C₄H₂O₂SCl₂ in C2/c, T/K = 300 by ML-r2SCAN -> frequency at which the normalised accumulated lattice thermal conductivity reaches 90% 161 cm^-1
Y2OS2 in P21/c, at 300 K by ML-r2SCAN -> frequency at which the normalised accumulated lattice thermal conductivity reaches 90% 158 cm^-1
KAlO₂ in I4₁/a, T/K = 300 by ML-r2SCAN -> frequency at which the normalised accumulated lattice thermal conductivity reaches 90% 541 cm^-1
Ag₂MnGeS₄ in Cm, T/K = 300 by ML-r2SCAN -> frequency at which the normalised accumulated lattice thermal conductivity reaches 90% 115 cm^-1
Rb₅LiCaSi₂O₈ in I4mm, T/K = 300 by ML-r2SCAN+U -> frequency at which the normalised accumulated lattice thermal conductivity reaches 90% 282 cm^-1
Ba₅(PO₄)₃Cl in Ima2, T/K = 300 by ML-r2SCAN -> frequency at which the normalised accumulated lattice thermal conductivity reaches 90% 129 cm^-1
Al₂SiO₅ in Pnma, T/K = 300 by ML-r2SCAN -> frequency at which the normalised accumulated lattice thermal conductivity reaches 90% 284 cm^-1
Na₃Ni₂F₇ in C2, T/K = 300 by ML-r2SCAN+U -> frequency at which the normalised accumulated lattice thermal conductivity reaches 90% 233 cm^-1